# ML estimates for known or invented materials

- Sr₃CaTe₃WO₁₆ (Pnma), at T = 300 K: ML-r2SCAN lattice contribution to thermal conductivity in the isotopically pure limit 2.21 W/mK
- KZnAgSeS (P4̄2m), temperature: 300: ML-r2SCAN r2SCAN-BTE orientationally averaged lattice thermal conductivity at 300 K in the isotopically pure limit 0.90 W/mK